Estimates, from a fitted model

Columns: ML-estimated energy of formation [eV/atom]; ML-estimated bulk modulus K [GPa]; ML-estimated room-temperature thermal conductivity [W/(cm K)]
Gd₂GeTeO₄ | -2.8, 102, 0.021
ZrMg | -0.04, 63, 0.26
SrBH₅ | -0.45, 30.4, 0.027
rubidium arsenate | -2.0, 33.9, 0.013
tritungsten carbide | -0.04, 359, 0.24
LiSiPt₃ | -0.71, 182, 0.22
I₃CdRb | -1.1, 14.9, 0.0037
Sc₃MnF₁₁ | -4.0, 82, 0.033
rubidium phosphide | -0.34, 14.4, 0.0076
Rb₉Ga₃H₄C₂N₁₀ | -0.44, 33.4, 0.012
CeInP₂ | -1.0, 73, 0.035
SrH₂O₂ | -2.0, 31.8, 0.08
ScN₂ | -1.2, 188, 0.23
In2Ru (Pnnm) | -0.14, 124, 0.042
AlTiV | -0.29, 124, 0.15
CsYBr4 | -2.2, 12.9, 0.0061
Bi₂O₂(SiN₂) | -1.0, 83, 0.025
Rb₂Nd₁₂Sb₂N₆O₁₃ | -2.6, 98, 0.015
V₃Pb₂ | 0.04, 87, 0.041
Gd₂GaN₃ | -1.4, 149, 0.038
Na₂H₂SeO₅ | -1.4, 28.9, 0.015
Al₀.₁₈Zn₂.₆₄₈₁Hg₀.₀₈₁₉N₂ | -0.22, 150, 0.052
K₂La₂SF₆ | -3.7, 51, 0.018
Hg₂Te | -0.09, 33.7, 0.0076